Estimated by a model fitted to DFT

marcasite-type NiSb₂ (110) on a rhombohedral Ni₃C (011̄2) substrate by surrogate r²SCAN+rVV10 => ideal work of separation (W_sep) 3.11 J m-2
hexagonal Ru₂B₃ (101̄0) on a cubic SrMg (110) substrate by surrogate r²SCAN+rVV10 => ideal work of separation (W_sep) 2.64 J m-2
AgMg(110) on MgF2(110) (rutile structure) by surrogate r²SCAN+rVV10 (remark: this method failed a lab check: a work of adhesion's change between two substrates) => separation work 0.61 J m-2
hexagonal LaGa₂ (0001) on an orthorhombic Rb₂P₃ (111) substrate by surrogate r²SCAN+rVV10 (remark: this method failed a lab check: work of separation) => ideal work of separation (W_sep) 1.16 J m-2
Pm-3m HoTl(100) on Pm-3m HoMg(110) by surrogate r²SCAN+rVV10 => ideal work of separation (W_sep) 2.16 J m-2
body-centered cubic W (110) on a face-centered cubic Pd (111) substrate by surrogate r²SCAN+rVV10 => ideal work of separation (W_sep) 5.32 J m-2
Pm-3m YbIn(110) on Fm-3m TiC(100) by surrogate r²SCAN+rVV10 => ideal work of separation (W_sep) 2.2 J m-2
tetragonal Ba₄As₂O (001) on a rhombohedral CaCO₃ (101̄4) substrate by surrogate r²SCAN+rVV10 => ideal work of separation (W_sep) 0.58 J m-2
Hf (0001) deposited on TiSi (001) by surrogate r²SCAN+rVV10 (remark: this method has passed no lab check, and failed one on pairs that react) => separation work 3.4 J m-2
I4/m Nb5Se4(110) on P2/c ScNbO4(010) by surrogate r²SCAN+rVV10 (remark: this method failed a lab check: work of separation) => ideal work of separation (W_sep) 0.93 J m-2
Pnma NiGe(101) on P63/mmc RhTe(10-10) by surrogate r²SCAN+rVV10 => ideal work of separation (W_sep) 1.62 J m-2
hexagonal PtSb (101̄0) on a cubic ScPd₃ (110) substrate by surrogate r²SCAN+rVV10 => ideal work of separation (W_sep) 3.08 J m-2
orthorhombic BiNbO₄ (010) on a tetragonal BaTiO₃ (210) substrate by surrogate r²SCAN+rVV10 => ideal work of separation (W_sep) 0.85 J m-2
orthorhombic Ca₂Si (001) on a cubic CaS (100) substrate by surrogate r²SCAN+rVV10 => ideal work of separation (W_sep) 0.73 J m-2
Cu3Au-type VIr₃ (111) on a L12 TmIn₃ (111) substrate by surrogate r²SCAN+rVV10 => ideal work of separation (W_sep) 3.46 J m-2
Pm-3m TmTl(110) on Pm-3m YMg(100) by surrogate r²SCAN+rVV10 => ideal work of separation (W_sep) 1.98 J m-2
orthorhombic BaAg₂ (121) on a hexagonal MoTe₂ (0001) substrate by surrogate r²SCAN+rVV10 (remark: this method failed a lab check: work of separation) => ideal work of separation (W_sep) 0.79 J m-2
orthorhombic Ru₅Si₃ (110) on a tetragonal BAsO₄ (100) substrate by surrogate r²SCAN+rVV10 (remark: this method failed a lab check: work of separation) => ideal work of separation (W_sep) 1.19 J m-2
F-43m ZnSe(110) on Fddd Sc2Te3(001) by surrogate r²SCAN+rVV10 => ideal work of separation (W_sep) 0.88 J m-2
hexagonal close-packed Os (101̄1) on a Chevrel-phase Mo₃Te₄ (101̄1) substrate by surrogate r²SCAN+rVV10 => ideal work of separation (W_sep) 2.35 J m-2
hexagonal V₂AlC (0001) on a chalcopyrite CuBS₂ (101) substrate by surrogate r²SCAN+rVV10 (remark: this method failed a lab check: work of separation) => ideal work of separation (W_sep) 3.14 J m-2
tetragonal ZrH₂ (101) on an orthorhombic InS (010) substrate by surrogate r²SCAN+rVV10 (remark: this method failed a lab check: work of separation) => ideal work of separation (W_sep) 2.14 J m-2
tetragonal Mo₅Si₃ (101) on a tetragonal NbPd₃ (101) substrate by surrogate r²SCAN+rVV10 => ideal work of separation (W_sep) 4.74 J m-2
I4/mmm WSi2(101) on Fd-3m LaMg2(110) by surrogate r²SCAN+rVV10 => ideal work of separation (W_sep) 2.92 J m-2